## Ca3Ti2NiZr2Pt (010) (Amm2, orthorhombic)
ML-r2SCAN results
WF: 2.84 eV

## β″-Al3Mg (210)
ML-r2SCAN results
γ_surf: 0.94 J m⁻²

## bilayer VSe3
ML-r2SCAN+rVV10 results
remark: this method failed a lab check
work of separation: 0.369 J m⁻²

## BiK (P21/c, monoclinic), indium substituting for bismuth (In_Bi)
ML-DD-RSH-CAM results
remark: further charges may be stable
acceptor ionization energy (0/-1): 0.81 eV

## Ga6H24C27N4O10F2 (P21/c, monoclinic)
ML-r2SCAN+rVV10 results
formation energy: -0.52 eV atom⁻¹

## Hg2AsO3F (Ibam, orthorhombic)
ML-r2SCAN results
estimated band gap E_g: 1.66 eV

## CuZn(110) deposited on antifluorite-structured Li2O(111)
ML-r2SCAN+rVV10 with HSE06 band edges results
Schottky barrier Φ_n: 5.25 eV

## InCu2RhSc4 (Pmmm, orthorhombic)
ML-r2SCAN results
incompressibility: 99 GPa

## WFeNaK3O8 (P3m1, trigonal)
ML-r2SCAN+U and HSE06 results
high-frequency dielectric constant: 2.93

## RuB2 on β-Ga2O3(001)
ML-r2SCAN results
interfacial energy γ: 1.52 J m⁻²

## Im-3m Nb(110) on C2/m BiS2(10-1)
ML-r2SCAN+rVV10 with HSE06 band edges results
remark: this method failed a lab check
Schottky barrier Φ_n: 0.61 eV

## AlSc4Y7N12 (C2/m, monoclinic)
ML-r2SCAN results
shear modulus: 131 GPa